Surrogate-model predictions

{"formula": "fluorite-type cobalt disilicide", "case": "manganese–vacancy pair moving on the silicon sublattice", "xc": "ML-estimated DFT (r2SCAN)", "migration barrier [eV]": 1.93}
{"formula": "diamond (carbon)", "case": "F(C)-Mg(C)", "xc": "ML-estimated hybrid DFT (HSE06)", "E_bind (energy released on pairing) for neutral pair from neutral constituents [eV]": 6.88}